Q: What does ML-DFT (r2SCAN) give for a-La0.64Al0.36O1.5 (remark: a learned potential made the glass)?
A: The static dielectric constant ε_0 is 20.0.